Rough figures, taken from calculations and perturbed at random.

For the band offset shift (GaP − Si) for the GaP/Si(001) heterojunction with Ge replacing an interfacial Si atom (0.84·10¹⁴ at./cm²), the approximate r²SCAN value is 0.0 eV.
Within the approximate r²SCAN approximation, the change in the band offsets of In0.25Ga0.75N relative to GaN for interstitial Cl at the In0.25Ga0.75N/GaN(0001) interface (2.85·10¹⁴ at./cm²) takes the value about 1.0 eV.
For the GaAs/Ge(110) heterojunction with Sn replacing an interfacial Ge atom (1.46·10¹⁴ at./cm²), the band offset shift (GaAs − Ge) at the approximate r²SCAN level of theory is about 0.0 eV.
When manganese substituted for aluminum or gallium at the interface between Al0.25Ga0.75N and the GaN(0001) substrate (2.85·10¹⁴ at./cm²) is treated with approximate r²SCAN, the change in the band offsets of Al0.25Ga0.75N relative to GaN is 0.14 eV.
In the approximate HSE06 description of Bi in place of As or P at the interface of In0.5Ga0.5As on InP(001) (1.43×10¹⁴ per cm²), the change in the band offsets of In0.5Ga0.5As relative to InP is 0.0 eV.
Property: change in the band offsets of In0.5Al0.5As relative to In0.5Ga0.5As; system: the In0.5Al0.5As/In0.5Ga0.5As(001) heterojunction with an interfacial N_As defect (1.44·10¹⁴ at./cm²); approximate r²SCAN value: about 0.00 eV.
The approximate HSE06 number for the change in the band offsets of Al0.25Ga0.75As relative to GaAs of the Al0.25Ga0.75As/GaAs(001) heterojunction with an interfacial Sb_As defect (1.56·10¹⁴ at./cm²) is about 0.0 eV.
This section concerns the InAs/GaSb(001) heterojunction with an interfacial P_Sb defect (1.33·10¹⁴ at./cm²), whose change in the band offsets of InAs relative to GaSb in approximate HSE06 is about 0.02 eV.
Note on the Ge/Si(001) heterostructure with an interfacial Ge or Si atom replaced by Sn (0.84·10¹⁴ at./cm²): band offset shift (Ge − Si) with approximate r²SCAN is about 0.00 eV.
With approximate r²SCAN, the change in the band offsets of AlAs relative to GaAs for the AlAs/GaAs(001) heterojunction with an interfacial Sb_As defect (0.78·10¹⁴ at./cm²) is -0.01 eV.
The approximate r²SCAN number for the band offset shift (Si0.5Ge0.5 − Ge) of carbon replacing germanium or silicon at the interface of Si0.5Ge0.5 grown on (001)-oriented germanium (1.55·10¹⁴ at./cm²) (remark: the alloy is an ordered stand-in) is about 0.02 eV.
